compound & symmetry & system & method & remark & result \\
\hline
hexagonal NdPdZr & P$\bar{6}$2m, no. 189 & - & ML-r2SCAN meta-GGA & - & plasma frequency 2.7 eV \\
Ca2As2O7 & P-1 & - & ML-r2SCAN meta-GGA & - & energy of formation -2.3 eV/atom \\
monoclinic FeTa$_{3}$O$_{9}$ & C2/c, no. 15 & tungsten atom occupying a tantalum lattice site & ML-r2SCAN with HSE06 band edges & further charges may be stable & transition level above valence band (0/-1) 3.8 eV \\
monoclinic AlWO$_{4}$ & C2/m, no. 12 & hydrogen interstitial defect & ML-DD-RSH-CAM & further charges may be stable & transition level above valence band (+1/0) 2.1 eV \\
tetragonal AgRe$_{2}$N$_{4}$ & I$\bar{4}$2m, no. 121 & - & ML-r2SCAN meta-GGA & - & bulk modulus 105 GPa \\
cubic Y$_{2}$Zn$_{6}$Te$_{4}$Se$_{5}$ & Fd$\bar{3}$m, no. 227 & - & ML-r2SCAN meta-GGA & - & bulk modulus 54 GPa \\
Pnma InSbS3(001) on Fm-3m SnTe(111) & - & - & ML-r2SCAN+rVV10 & this method failed a lab check & work of separation 0.2 J/m² \\
monoclinic Mg(TiO)$_{2}$(PO$_{4}$)$_{2}$ & P2$_{1}$/c, no. 14 & - & ML-r2SCAN+U and HSE06 & - & electronic permittivity 3.4 \\
CaMgP2O7 & P-1 & Cl on O's site & ML-r2SCAN with HSE06 band edges & further charges may be stable & transition level above valence band (0/-1) 4.7 eV \\
Hf2Ni2AlSb & I-42d & interstitial Sb & ML-HSE06 hybrid DFT & further charges may be stable & transition level above valence band (0/-1) 0.7 eV \\
Y2CuGe3 & P6/mmm & Cu migration by the vacancy mechanism, path: the easiest & ML-r2SCAN on a learned potential's paths & - & migration barrier 1.2 eV \\
crystalline MoV on top of a-Al$_{2}$O$_{3}$, with 2 O/nm² at the interface & - & - & ML-r2SCAN meta-GGA & a learned potential made the glass & unrelaxed work of separation 2.3 J/m² \\
rhombohedral HfYSe$_{3}$ & R$\bar{3}$, no. 148 & - & ML-r2SCAN meta-GGA & - & bulk modulus 63 GPa \\
Pt (001)/SnO (001) stack & - & - & ML-r2SCAN+rVV10 with HSE06 band edges & - & electron barrier 0.0 eV \\
junction between AlP$_{0.875}$As$_{0.125}$ and GaAs grown on AlP(001) & - & - & ML-HSE06 with spin–orbit coupling & this method failed a lab check & hole barrier from the first layer into the second -1.2 eV \\
MoSi$_{2}$ (110)/monolayer TiS$_{3}$ contact & - & - & ML-r2SCAN+rVV10 with HSE06 band edges & this method failed a lab check & electron barrier 0.2 eV \\
Bi2OSe2 & P4/nmm & (001) surface, from the bulk band edges & ML-r2SCAN+rVV10 & - & ionization energy 5.4 eV \\
monoclinic AgHgInS$_{3}$ & Cm, no. 8 & at 300 K & ML-r2SCAN+rVV10 & - & isotopically pure lattice thermal conductivity 0.5 W/(m K) \\
tetragonal Ca$_{2}$PdAl & P4/mmm, no. 123 & (102) facet & ML-r2SCAN meta-GGA & - & adsorption energy of OOH by r2SCAN 1.3 eV \\
cubic LaZn (100) deposited on cubic SrTiO$_{3}$ (100) & - & - & ML-r2SCAN+rVV10 & this method failed a lab check & work of separation 2.7 J/m² \\
monoclinic Ba$_{2}$Ti$_{3}$O$_{8}$ & C2/m, no. 12 & (31$\bar{1}$) facet, from the bulk band edges & ML-HSE06 hybrid DFT & - & ionization energy 6.6 eV \\
tetragonal KCuAl$_{2}$Te$_{4}$ & I$\bar{4}$, no. 82 & - & ML-r2SCAN+rVV10 & - & mean lattice thermal conductivity with one isotope of each element at 300 K by the Boltzmann equation in r2SCAN 0.9 W/(m K) \\
orthorhombic Nb$_{3}$VN$_{6}$ & Pmc2$_{1}$, no. 26 & neutral nitrogen vacancy, N-rich & ML-r2SCAN meta-GGA & - & defect formation energy 0.4 eV \\
Co(Be) alloy at 900 K & - & - & ML-r2SCAN meta-GGA & - & free energy of segregation to grain boundaries -0.3 eV \\